Crystal  Symmetry  Theory  Shear modulus [GPa]
Al2Rh4ScY  P4/mmm  ML-DFT (r2SCAN)  74
SSe3Ti3  Cm  ML-DFT (r2SCAN)  51